Estimated by a model fitted to DFT

The 1NN complex of C on the O sublattice with I at a site normally held by O in beta-Ga2O3 was studied in surrogate HSE06 (remark: shallow levels aren't counted), where its energy of the +5/+3 transition below the conduction band bottom equals 2.33 eV.
A V_Hf vacancy beside the hafnium vacancy in HfZrO4 in Pc (an ordered alloy) was studied in ML-predicted HSE06, where its pair binding energy at total charge 0 equals 1.47 eV.
Within estimated HSE06, N migration by the interstitial mechanism in HfO2 in Pca21 (polar orthorhombic, charge -3) is found to have a hopping barrier for long-range diffusion of 1.28 eV.
Substitutional Lu on the Zn sublattice next to substitutional Sn on the Zn sublattice in wurtzite ZnO was studied in ML-predicted HSE06, where its pair binding energy for a Fermi level at the valence band's top equals -0.86 eV.